Machine-learning estimates, not calculations

1. cubic Y2O3 [Ia-3], interstitial Be next to interstitial Y: surrogate HSE06 binding energy (positive if they attract) (Fermi level at mid-gap) -1.42 eV
2. monoclinic HfO2 [P21/c], K on Hf's site next to Ta on Hf's site: ML-estimated HSE06 binding energy (positive if they attract) (K_Hf(0) + Ta_Hf(+1) → K_Hf–Ta_Hf(+1)) 0.27 eV
3. β-silicon nitride, pair made of Lu incorporated on the Si sublattice and P incorporated on the N sublattice (Lu_Si–P_N): estimated HSE06 binding energy (positive if they attract) (between neutral defects) 1.13 eV
4. HfZrO4 [Pc], In on Hf's site next to Ta on Zr's site, an ordered alloy: ML-estimated HSE06 binding energy (positive if they attract) (Fermi level at the host's own trapped hole's level) -0.03 eV
5. wurtzite GaN [P63mc], Zr on Ga's site next to interstitial Be: estimated HSE06 binding energy (positive if they attract) (Zr_Ga(+1) + Be_i(+2) + 2 e⁻ → Zr_Ga–Be_i(+1)) -0.08 eV
6. h-BN [P63/mmc], Mg on B's site next to a vacancy of B: ML-HSE06 binding energy (positive if they attract) (Mg_B(0) + v_B(-1) → Mg_B–v_B(-1)) 3.23 eV
7. 4H-silicon carbide, pair made of Cl incorporated on the C sublattice and an interstitial N atom (Cl_C–N_i): estimated HSE06 binding energy (positive if they attract) (Cl_C(+2) + N_i(-1) → Cl_C–N_i(+1)) 2.05 eV
8. quartz (silicon dioxide) [P3_221], pair made of Re incorporated on the Si sublattice and Sn incorporated on the Si sublattice (Re_Si–Sn_Si): ML-estimated HSE06 binding energy (positive if they attract) (Fermi level at the conduction band's bottom) 0.01 eV
9. ZB GaAs, defect pair of Br at the As position and N at the As position: ML-predicted HSE06 binding energy (positive if they attract) (Br_As(0) + N_As(0) → Br_As–N_As(0)) 0.3 eV
10. CdTe (cadmium telluride), pair made of Ga incorporated on the Cd sublattice and an interstitial N atom (Ga_Cd–N_i): ML-predicted HSE06 binding energy (positive if they attract) (between neutral defects) 1.59 eV
11. hexagonal lanthana, pair made of F incorporated on the O sublattice and Re incorporated on the La sublattice (F_O–Re_La): surrogate HSE06 binding energy (positive if they attract) (between neutral defects) 0.91 eV
12. β-Ga2O3 [C2/m], Hf on Ga's site next to interstitial Mn: surrogate HSE06 binding energy (positive if they attract) (Hf_Ga(+1) + Mn_i(+2) → Hf_Ga–Mn_i(+3)) -0.89 eV